Estimates, from a fitted model

Columns: ML-estimated band-gap energy [electron volts]; ML-estimated θ_D [K]; ML-estimated electronic dielectric constant; ML-estimated average volume per atom [Å³]; ML-estimated enthalpy of formation ΔH_f [eV/atom]
InAlSe3 = 2.33, 210, 5.9, 27, -0.89
K3AlP1.16Sb0.84 = 1.34, 214, 5.7, 32, -0.62
Br4I2Rb2Sn [Fm-3m, no. 225] = 1.89, 115, 3.72, 37, -1.27
Ag0.03Cu0.07ZrS2 = 1.37, 294, 8.9, 22, -1.71
Bi2I2MnO11 = 2.08, 286, 5.1, 13.7, -0.90
AsAuRb2S4 = 2.01, 159, 4.43, 29, -0.70
Ce2ClO4Yb = 2.94, 324, 3.93, 16.6, -3.65
CaMoNiO6Zn = 2.26, 439, 4.50, 11.3, -2.14
GdH3NiO7Se = 4.09, 367, 3.20, 10.8, -1.65
As2S8SmTl3 = 1.80, 177, 6.7, 26, -0.60
KAlAs2S7 = 2.52, 217, 4.94, 25, -0.60
Sr0.4Ba0.6Sb2 = 0.44, 181, 14.7, 34, -0.76
Ga4Se7Sr [Pc, no. 7] = 2.76, 224, 6.2, 25, -1.05
GeNd4S8 [Pmc2_1, no. 26] = 2.46, 295, 6.6, 23, -1.98
Rb4HgS3.68Mo0.32HO0.5 = 2.20, 147, 3.66, 29, -1.04
NaNb2.55Ta0.45O8 = 3.52, 470, 5.1, 11.5, -2.84
LaMg1.8Ca0.2VN4 = 2.34, 496, 6.1, 13.7, -1.24
B2Ba6CrO12 = 2.28, 275, 3.49, 16.5, -2.92
La0.3Sm0.7BrO = 4.80, 250, 4.28, 20, -3.30
Rb7Fe7P8S34 = 1.84, 220, 4.66, 25, -0.78
BiF6Fe = 3.43, 253, 2.84, 14.8, -2.47
Br4Te = 2.41, 113, 5.3, 35, -0.39
NiOsSb6 = 0.26, 242, 21.2, 24, -0.18
KTi0.7Zr0.3AsO5 [Pna2_1, no. 33] = 3.32, 434, 3.32, 14.9, -2.42